Estimated by a model fitted to DFT

Compound, Symmetry, System, Theory, Remark, Result
polar orthorhombic HfO2, -, interstitial W carrying total charge 0, estimated r2SCAN, -, migration energy 2.37 eV
rock-salt MgO, -, As_O-Na_Mg pair, ML-predicted HSE06, shallow levels aren't counted, +4/+3 thermodynamic level (from VBM) 0.85 eV
wurtzite GaN, -, Na on Ga's site next to Y on Ga's site, ML-estimated HSE06, -, binding energy (positive if they attract) (Na_Ga(-1) + Y_Ga(0) → Na_Ga–Y_Ga(-1)) 0.07 eV
"crystalline InGaZnO4, with Ga and Zn ordered in rows", -, Re_Ga-Zr_In pair, ML-HSE06, -, fixed-charge binding energy (q = +4) -0.7 eV
monoclinic ZrO2, -, interstitially diffusing Te in the 0 charge state, ML-estimated r2SCAN, -, migration barrier 1.84 eV
"hafnon, HfSiO4", -, C_Hf-S_O complex, ML-estimated HSE06, shallow levels aren't counted, -4/-5 level relative to the VBM 7.14 eV
antiferrodistortive SrTiO3, -, Fe_Sr substitutional defect immediately neighbouring the N_i defect, ML-HSE06, -, fixed-charge binding energy (q = +5) 0.76 eV
α-quartz SiO₂, -, "vanadium diffusing interstitially, 3+ charge state", surrogate HSE06, -, migration barrier 0.58 eV
zinc-blende ZnTe, -, substitutional Al on the Zn sublattice paired with a K interstitial, surrogate HSE06, -, pair binding energy for a Fermi level at the valence band's top -0.28 eV
orthorhombic Si2N2O, -, interstitial Sn atom in the 0 charge state, ML-HSE06, -, diffusion barrier 0.8 eV
β-Ga2O3, -, 1NN complex of one Ca atom in place of a host Ga atom with a single Ni atom replacing Ga, surrogate HSE06, -, "complex binding energy, Ca_Ga(-1) + Ni_Ga(0) → Ca_Ga–Ni_Ga(-1) 0.16 eV"
3C-SiC, F-43m, nearest-neighbour configuration of the Al-on-C substitution and an extra Co atom between lattice sites, ML-HSE06, -, charge-neutral pair binding energy 1.88 eV
gallium arsenide GaAs, -, "vanadium diffusing interstitially, charge state 0", ML-DFT-r2SCAN, -, migration barrier 1.13 eV
θ-Al2O3, -, Si_Al-Ta_Al complex, ML-predicted HSE06, -, binding energy of the +3 complex -0.83 eV
zinc-blende SiGe, -, "nearest-neighbor pair of Sb substituting for Si and Ag replacing a Si atom, an ordered alloy", ML-predicted HSE06, shallow levels aren't counted, transition level below conduction band (0/-1) 0.54 eV
hexagonal BN, -, Re_B-Zr_B complex, ML-HSE06, -, defect-pair binding energy for Re_B(0) + Zr_B(-1) → Re_B–Zr_B(-1) 1.9 eV
wurtzite ZnO, -, Li at an interstitial site adjacent to a single Se atom replacing O, surrogate HSE06, -, binding energy for E_F pinned at the valence band's top -0.23 eV
2H-WSe2, -, Zr on W's site next to interstitial H, ML-HSE06, -, defect-pair binding energy for Zr_W(-1) + H_i(+1) → Zr_W–H_i(0) 0.74 eV
bixbyite Y2O3, -, 0 state of interstitially diffusing Te, ML-predicted HSE06, -, migration barrier 1.15 eV
"Hf0.5Zr0.5O2 in hafnia's polar orthorhombic form, with Hf and Zr in alternate (001) planes", -, Se-on-O substitution and Ga occupying one O site on neighbouring sites, surrogate HSE06, shallow levels aren't counted, ε(+1/0) − E_V 3.18 eV
2H-WS2, P63/mmc, Ta-on-W substitution with the Ti-on-W substitution as its nearest neighbour, surrogate HSE06, -, charge-neutral pair binding energy -0.05 eV
wurtzite AlN, P63mc, 1NN complex of a single H interstitial with Na on the Al sublattice, ML-predicted HSE06, shallow levels aren't counted, +1/0 ionization level above the VBM 0.68 eV
zircon (ZrSiO4), -, Ge_Si-Be_i pair, estimated HSE06, -, binding energy associated with Ge_Si(-1) + Be_i(0) → Ge_Si–Be_i(-1) 1.21 eV
diamond cubic Si, Fd-3m, one Sc atom in place of a host Si atom as a nearest neighbour of an interstitial Cr atom, surrogate HSE06, -, binding energy (positive if they attract) (Fermi level at mid-gap) 0.86 eV
quartz-type GeO2, -, single O atom replacing Ge and the Ga-on-Ge substitution side by side, surrogate HSE06, -, binding energy (positive if they attract) (Ga_Ge(0) + O_Ge(+1) → Ga_Ge–O_Ge(+1)) 1.6 eV
romarchite (SnO), -, nearest-neighbor pair of Si at an O site and Hf replacing a Sn atom, ML-predicted HSE06, shallow levels aren't counted, thermodynamic +5/+4 level above the valence band 0.07 eV
anatase (TiO2), -, Zn on the Ti sublattice directly beside the Ba_Ti substitutional defect, ML-predicted HSE06, -, binding energy (positive if they attract) (Ba_Ti(0) + Zn_Ti(0) → Ba_Ti–Zn_Ti(0)) 1.11 eV
rutile SnO2, -, single Ta atom replacing Sn immediately neighbouring substitutional C on the O site, ML-HSE06, -, neutral complex dissociation energy 1.17 eV
bixbyite Sc2O3, -, Cd on Sc's site next to a vacancy of O, ML-HSE06, -, binding energy with pair and constituents neutral 3.98 eV
ceria (CeO2), -, substitutional Be on the Ce site as a nearest neighbour of the N_i defect, ML-predicted HSE06, -, complex binding energy for total charge +3 3.14 eV
zinc-blende GaSb, -, Ge_Ga-Ni_i pair, surrogate HSE06, -, stabilization energy of the pair in Ge_Ga(+1) + Ni_i(0) → Ge_Ga–Ni_i(+1) 0.01 eV
YF3, -, "I_F with a neighbouring V_F [+1], orthorhombic", estimated r2SCAN, -, migration enthalpy 1.63 eV